Surrogate-model predictions

Task: estimate the ML-estimated HSE06 result for the F_O-Na_Hf complex in monoclinic hafnium oxide.
Answer: E_bind for F_O (q = +1) + Na_Hf (q = +1) → (F_O-Na_Hf) (q = +2) (energy released on pairing) 0.27 eV